# Neural-network predictions for known or invented materials (not calculations)

Calculations on hexagonal In4VZn (P-6m2) with ML-DFT (r2SCAN) yield an interband ε2 (1 eV) of 52.3.